{"formula": "Ga4SnS7", "sg": "Pc", "case": "Sb(Sn) defect, at the chemical potential limit most favorable to the defect", "xc": "ML-r²SCAN with HSE06 band edges", "remark": "further charges may be stable", "defect formation energy at the valence band maximum (q = +1) [eV]": -1.08}